# Machine-learning estimates for possibly hypothetical materials

Calculations on Te migration by the vacancy mechanism in Bi2TeS2 (P3m1) (charge: 3, path: the easiest) with ML-r2SCAN+rVV10 on a learned potential's paths yield a migration barrier of 1.3 eV.